ML-r2SCAN+rVV10 with HSE06 band edges predicts that the t-ZrO<sub>2</sub>(101)/orthorhombic perovskite KNbO<sub>3</sub>(010) interface, coincidence cell 3 has a valence offset (film less substrate) of 0.01 eV.
ML-r2SCAN+rVV10 with HSE06 band edges predicts that the monoclinic As<sub>2</sub>Se<sub>3</sub>(010)/triclinic In<sub>4</sub>Sn<sub>3</sub>O<sub>12</sub>(001) interface has a valence offset (film less substrate) of 2.30 eV.
ML-r2SCAN+rVV10 with HSE06 band edges predicts that the orthorhombic InPO<sub>4</sub>(010)/hexagonal MoTe<sub>2</sub>(0001) interface has a valence offset (film less substrate) of -3.89 eV.
ML-r2SCAN+rVV10 with HSE06 band edges predicts that the orthorhombic Bi<sub>2</sub>TeO<sub>6</sub>(010)/cubic PbS(110) interface has a valence offset (film less substrate) of -2.42 eV.
ML-r2SCAN+rVV10 with HSE06 band edges predicts that P-3m1 MgI2(0001) on P-3m1 Mg3Sb2(10-11) has a valence offset (film less substrate) of -3.47 eV.
ML-r2SCAN+rVV10 with HSE06 band edges gives the rhombohedral RbYS<sub>2</sub>(0001)/orthorhombic K<sub>2</sub>Se<sub>3</sub>(100) interface a valence offset (film less substrate) of 0.95 eV.
ML-r2SCAN+rVV10 with HSE06 band edges gives the rhombohedral MgAl<sub>2</sub>Se<sub>4</sub>(0001)/β-Li<sub>3</sub>Sb(110) interface a valence offset (film less substrate) of -1.56 eV.
ML-r2SCAN+rVV10 with HSE06 band edges gives the cubic AgCl(100)/hexagonal MoTe<sub>2</sub>(0001) interface a valence offset (film less substrate) of -0.55 eV.